These calculated values have been blurred a little, so none is exact

C on O's site next to F on O's site in monoclinic HfO2 (P21/c) was studied in approximate HSE06, where its (4+/2+) transition level above the valence band equals 2.22 eV.